Estimates, from a fitted model

# ML-estimated cell parameter a [nm]; ML-estimated bulk modulus B [GPa]; ML-estimated melting point T_m [kelvins]
Sm4MgIr (F-43m): 1.46 59 1158
K2LaH4ClO4 (P4/nmm): 0.67 30.7 920
Sc6Sb2Os (P-62m): 0.78 82 1893
AlGaBi2 (I-42d): 0.64 49.4 714
TbGa2Ge2 (I4/mmm): 0.416 78 1061
gallium orthovanadate (P3_121): 0.536 40.0 1138
TbVTeSe6 (P-31c): 0.66 35.7 1099
KSnP (P6_3mc): 0.402 33.5 957
MnBSb (F-43m): 0.512 93 1312
Li0.6AlAg0.4Se2 (I-42d): 0.599 49.4 1189
Nd0.98La0.02ClO (P4/nmm): 0.413 86 1782
CsCrS2 (R-3m): 0.382 53 1476
Pr0.6Bi1.4Ru2O6.94 (Fd-3m): 1.05 179 1519
BaMgS3 (P6_3/mmc): 0.613 46.1 1303
Ag0.035Cu1.715P2Sr (I4/mmm): 0.409 75 1413
Cr0.57Fe1.43O3 (R-3c): 0.545 199 1872
Cr3Co3Yb3Cu (Fm-3m): 0.76 91 1172
La0.94Ce0.06 (Fm-3m): 0.78 26.3 1104
Rb3SbO3 (P2_13): 0.95 22.2 942
Y3ZrIn11 (P4/mmm): 0.459 65 1311
Li2Eu1.38K0.62Ta3O10 (I4/mmm): 0.391 122 1752
CaRhOF (P4/nmm): 0.357 111 1528
Cd0.11Zn0.89Se (F-43m): 0.603 62 1595
HgAlPS (R3m): 0.406 73 1278
Ba7Nb4Br2O15 (R-3m): 0.630 63 1956
HfAlRu2 (Fm-3m): 0.65 221 2350
SmCo4Cu3O12 (Im-3): 0.74 202 1495
HfTa6PbCl18 (P-31c): 1.10 28.7 909
MnBi4Se6O (P63mc): 0.434 44.3 997
ZnBiPO (R-3m): 0.399 61 1017
BiSn2I5 (I4/mcm): 0.79 17.3 590
LaAl1.23Si0.77 (I4_1/amd): 0.447 78 1787